## MgSe (Fm-3m), Se migration by the vacancy mechanism, charge: -2, path: the easiest
ML-r²SCAN on a learned potential's paths results
migration barrier Em: 1.52 eV

## rhombohedral sodium metagallate (R-3m), sodium vacancy diffusion, ion charge: 1, path: the easiest
ML-HSE06 on a learned potential's paths results
migration barrier Em: 0.50 eV

## GaBP2 (P-4m2), B migration by the interstitial mechanism, charge: 3, path: the easiest
ML-HSE06 on a learned potential's paths results
migration barrier Em: 1.03 eV

## SrPbO3 (Pnma), Sr migration by the vacancy mechanism, charge: 2, path: the easiest
ML-r²SCAN on a learned potential's paths results
migration barrier Em: 2.60 eV

## orthorhombic AuCa3Pt2 (Cmmm), gold hopping between interstitial positions, path: the easiest
ML-r²SCAN on a learned potential's paths results
migration barrier Em: 0.33 eV

## hexagonal Mg3Rh2Sc3 (P-62m), magnesium hopping between interstitial positions, path: the easiest
ML-r²SCAN on a learned potential's paths results
migration barrier Em: 0.23 eV

## cubic magnesium gallium selenide (Fd-3m), magnesium hopping between interstitial positions, ion charge: 2, path: the easiest
ML-r²SCAN on a learned potential's paths results
migration barrier Em: 0.47 eV

## orthorhombic Ca3CrN4 (Pmn21), calcium hopping between interstitial positions, ion charge: 2, path: the easiest
ML-r²SCAN on a learned potential's paths results
migration barrier Em: 0.54 eV

## CaBiBS4 (C2/m), B migration by the interstitial mechanism, charge: 1, path: the easiest
ML-r²SCAN on a learned potential's paths results
migration barrier Em: 0.56 eV

## Fe3Al (Fm-3m), Fe migration by the vacancy mechanism, path: the easiest
ML-r²SCAN on a learned potential's paths results
migration barrier Em: 0.59 eV

## monoclinic C6H14O9 (C2/c), hydrogen vacancy diffusion, ion charge: 2, path: the easiest
ML-r²SCAN on a learned potential's paths results
migration barrier Em: 0.60 eV

## orthorhombic Ba3Se5Si (Pnma), barium vacancy diffusion, ion charge: 2, path: the easiest
ML-r²SCAN+rVV10 on a learned potential's paths results
migration barrier Em: 1.00 eV